Estimates from a network trained on simulations for known or invented materials (not first-principles results)

amorphous phosphorus-tellurium-selenium (27 at.% P, 62 at.% Te and 11 at.% Se) by ML-r2SCAN+rVV10 (remark: a learned potential made the glass) => ΔE_form 0.15 eV/atom
amorphous Mo76W24 oxynitride with 32% N by ML-r2SCAN+rVV10 (remark: a learned potential made the glass) => ΔE_form -1.76 eV/atom
amorphous zinc-antimony-selenium (13 at.% Zn, 8 at.% Sb and 79 at.% Se) by ML-r2SCAN+rVV10 (remark: a learned potential made the glass) => ΔE_form -0.13 eV/atom
amorphous Mg64B36 oxynitride with 41% N by ML-r2SCAN+rVV10 (remark: a learned potential made the glass) => ΔE_form -2.05 eV/atom
a-Hf₂₄.₄Si₉.₅O₆₂.₈N₃.₃ by ML-r2SCAN+rVV10 (remark: a learned potential made the glass) => ΔE_form -3.38 eV/atom
copper-yttrium metallic glass (53 at.% Cu and 47 at.% Y) by ML-DFT-r2SCAN (remark: a learned potential made the glass) => ΔE_form -0.13 eV/atom
a-SiC₁.₃₂₆ (2.033 g/cm3) by ML-r2SCAN+rVV10 (remark: a learned potential made the glass) => ΔE_form 0.48 eV/atom
amorphous germanium-antimony-selenium (15 at.% Ge, 32 at.% Sb and 53 at.% Se) by ML-r2SCAN+rVV10 (remark: a learned potential made the glass) => ΔE_form -0.13 eV/atom
amorphous silver-antimony-sulfur (8 at.% Ag, 53 at.% Sb and 39 at.% S) by ML-r2SCAN+rVV10 (remark: a learned potential made the glass) => ΔE_form -0.05 eV/atom
a-SiC₀.₁₂₈N₀.₁₅₄ (2.510 g/cm3) by ML-r2SCAN+rVV10 (remark: a learned potential made the glass) => ΔE_form 0.05 eV/atom
a-(Si₀.₅₆Ti₀.₄₄)O₂ by ML-r2SCAN+rVV10 (remark: a learned potential made the glass) => ΔE_form -3.08 eV/atom
a-Sn-La-Zn-W-O (cation ratio Sn:La:Zn:W = 37:25:20:18) by ML-r2SCAN+rVV10 (remark: a learned potential made the glass) => ΔE_form -2.34 eV/atom
a-Al₂₁Si₂₁O₂₆.₇N₃₁.₃ by ML-r2SCAN+rVV10 (remark: a learned potential made the glass) => ΔE_form -2.01 eV/atom
a-P₁₈.₂Si₁₇.₅O₃₂.₂N₃₂.₂ by ML-r2SCAN+rVV10 (remark: a learned potential made the glass) => ΔE_form -1.67 eV/atom
cobalt-magnesium-boron metallic glass (79 at.% Co, 4 at.% Mg and 17 at.% B) by ML-DFT-r2SCAN (remark: a learned potential made the glass) => ΔE_form 0.04 eV/atom
amorphous Si56P44 oxynitride with 11% N by ML-r2SCAN+rVV10 (remark: a learned potential made the glass) => ΔE_form -2.47 eV/atom
amorphous bismuth-germanium-selenium (61 at.% Bi, 19 at.% Ge and 20 at.% Se) by ML-r2SCAN+rVV10 (remark: a learned potential made the glass) => ΔE_form -0.03 eV/atom
amorphous Hf62Lu32Ti6 oxide by ML-r2SCAN+rVV10 (remark: a learned potential made the glass) => ΔE_form -3.73 eV/atom
amorphous calcium-silicon (36 at.% Ca and 64 at.% Si, 2.336 g/cm3) by ML-r2SCAN+rVV10 (remark: a learned potential made the glass) => ΔE_form -0.18 eV/atom
a-P₂₄.₃Hf₁₀.₄O₃₂.₆N₃₂.₆ by ML-r2SCAN+rVV10 (remark: a learned potential made the glass) => ΔE_form -1.90 eV/atom
a-Hf-Nb-La-O (cation ratio Hf:Nb:La = 61:32:7) by ML-r2SCAN+rVV10 (remark: a learned potential made the glass) => ΔE_form -3.45 eV/atom
amorphous Si82Ge10Zn8 oxide by ML-r2SCAN+rVV10 (remark: a learned potential made the glass) => ΔE_form -2.76 eV/atom
a-Hf-Si-Ta-O (cation ratio Hf:Si:Ta = 43:39:18) by ML-r2SCAN+rVV10 (remark: a learned potential made the glass) => ΔE_form -3.25 eV/atom
amorphous Nb71Ta29 oxide by ML-r2SCAN+rVV10 (remark: a learned potential made the glass) => ΔE_form -2.89 eV/atom